Task: estimate the ML model of the study of a defect (r2SCAN+rVV10, against HSE06's band edges) result for O on N's site in InAlN2 in I-42d (remark: further charges may be stable).
Answer: defect formation energy E_f (EF at midgap, most favorable chemical potentials) -0.1 eV

Q: What does ML-r2SCAN with HSE06 band edges give for a missing Ba atom in BaGe2O3 in #155 (growth conditions giving the lowest defect formation energy) (remark: further charges may be stable)?
A: The formation energy with the Fermi level at midgap is 0.9 eV.

Q: What does ML-r2SCAN with HSE06 band edges give for substitutional Fe on the Ga site in SrGa2Ge2O8 in #14 (growth conditions giving the lowest defect formation energy) (remark: further charges may be stable)?
A: The formation energy with the Fermi level at midgap is 0.4 eV.

Q: What does ML-r2SCAN with HSE06 band edges give for substitutional Na on the Ca site in CaAlTaO5 in #15 (growth conditions giving the lowest defect formation energy) (remark: further charges may be stable)?
A: The formation energy with the Fermi level at midgap is 0.2 eV.

Task: estimate the ML-r2SCAN+rVV10 with HSE06 band edges result for Al on Zn's site in MgZnSe2 in Cm (in the growth that favours it most) (remark: further charges may be stable).
Answer: formation energy with the Fermi level at midgap -0.4 eV

Task: estimate the ML-r2SCAN with HSE06 band edges result for substitutional N on the S site in Sr2CuGaO3S in #129 (growth conditions giving the lowest defect formation energy) (remark: further charges may be stable).
Answer: formation energy with the Fermi level at midgap 3.3 eV

Task: estimate the ML-r2SCAN+rVV10 with HSE06 band edges result for a Sn antisite on the S site in Sc2SnS4 in #62 (growth conditions giving the lowest defect formation energy) (remark: further charges may be stable).
Answer: formation energy with the Fermi level at midgap 2.8 eV

Task: estimate the ML-r2SCAN with HSE06 band edges result for B vacancy in AgZn2BS4 in Pmn21 (in the growth that favours it most) (remark: further charges may be stable).
Answer: formation energy with the Fermi level at midgap 1.8 eV